Machine-learning estimates, not calculations

formula; method; interface separation energy [J m-2]
I41/amd Mo2N(001) on R-3m MoB2(10-14); ML-predicted r2SCAN+rVV10; 3.51